Properties predicted by machine learning:

ML-r²SCAN+U run on FeClO2 (P2/c) finished: enthalpy of formation = -0.94 eV per atom
ML-DFT-r2SCAN run on TiEr2O5 (P2_1/c) finished: enthalpy of formation = -3.74 eV per atom
ML-DFT-r2SCAN run on AlCaLiF6 (Imma) finished: enthalpy of formation = -3.81 eV per atom
ML-DFT-r2SCAN run on Gd4O2NH5 (P-42m) finished: enthalpy of formation = -1.71 eV per atom
ML-DFT-r2SCAN run on NaCa3Ge2Ta2O12 (Pn-3m) finished: enthalpy of formation = -2.72 eV per atom
ML-r²SCAN+rVV10 run on KLuSe4 (I4/m) finished: enthalpy of formation = -1.28 eV per atom
ML-DFT-r2SCAN run on AlGaNiSO3 (R3m) finished: enthalpy of formation = -1.95 eV per atom
ML-BEEF-vdW run on Ti2SiSn4O14 (P4_2/mnm) finished: enthalpy of formation = -2.26 eV per atom
ML-DFT-r2SCAN run on Zn2CoGe (C2) finished: enthalpy of formation = -0.01 eV per atom
ML-r²SCAN+rVV10 run on MgBaS2 (Pmn2_1) finished: enthalpy of formation = -2.01 eV per atom
ML-DFT-r2SCAN run on Ni3Cu5Fe3Sc (P4/mmm) finished: enthalpy of formation = -0.06 eV per atom
ML-r²SCAN+U run on CuCa6P2O12 (C2/m) finished: enthalpy of formation = -3.00 eV per atom